Surrogate-model predictions

formula	space group	system	method	result
4H-SiC	P63mc	F on C's site next to S on C's site	ML-estimated hybrid DFT (HSE06)	pairing energy (isolated defects minus complex) for F_C (q = 0) + S_C (q = 0) → (F_C–S_C) (q = 0) 1.71 eV
B4 zinc(II) oxide	-	defect pair of Ca replacing Zn and Se replacing O	ML-estimated hybrid DFT (HSE06)	pairing energy (isolated defects minus complex) for Ca_Zn (q = 0) + Se_O (q = +2) + h⁺ → (Ca_Zn–Se_O) (q = +3) 0.18 eV
wurtzite aluminum nitride	P6₃mc, hexagonal	defect pair of Ba replacing Al and In replacing Al	estimated hybrid DFT (HSE06)	pairing energy (isolated defects minus complex) for EF = Ev + Eg/2 -0.07 eV
α-SnO	P4/nmm	Cl on O's site next to Ga on Sn's site	ML-predicted hybrid DFT (HSE06)	pairing energy (isolated defects minus complex) for neutral pair from neutral constituents 0.96 eV